Calculated results with some random noise added

monoclinic HfO₂ in #14, complex formed by nitrogen replacing oxygen and magnesium replacing hafnium / approximate DFT-HSE06 / trap level E_t − E_v (0/-3): 2.73 eV